Note: every value here is a machine-learned estimate of the named method's result; none was calculated or measured. Some random noise has been added.

The surrogate DFT-HSE06 functional places the E_bind for neutral pair from neutral constituents (energy cost of separating the pair) for a Nb–Cu defect pair (Nb_Mo–Cu_Mo) in molybdenite (molybdenum disulfide) (P63/mmc, no. 194) at 0.7 eV.
Checked the surrogate DFT-r2SCAN relaxed film-substrate work of separation for La2SiO5(100) coated with Co(0001), with an amount of H equivalent to 0.50 ML at the boundary (remark: not checked against measurements) and got 0.6 J m-2.
In the case of the Cu_Sn–Si_Sn complex in α-SnO, the Eb (isolated defects minus complex) for neutral pair from neutral constituents from surrogate DFT-HSE06 is about 1.1 eV.
Checked the surrogate DFT-r2SCAN segregation energy per dopant atom for the Yb/Ge(110) interface with the Al-on-Ge substitution (remark: an idealized interface) and got -1.1 eV.
Note that the surrogate DFT-HSE06 vacancy-dopant cluster binding energy (amount by which the neutral cluster lies below all its isolated neutral parts) for a vacancy decorated with one Al and three Ge on adjacent substitutional sites in Si is 2.78 eV.
At the surrogate DFT-HSE06 level, the pair binding energy for neutral pair from neutral constituents (positive if bound) for substitutional Si on the O site adjacent to substitutional La on the Sn site (SiO–LaSn) in rutile SnO2 is about 1.72 eV.
Note that the surrogate DFT-HSE06 binding energy (positive if they attract) (between neutral defects) for B_i-C_Si in zinc-blende SiGe (F-43m, cubic, compositionally ordered alloy) is 2.4 eV.
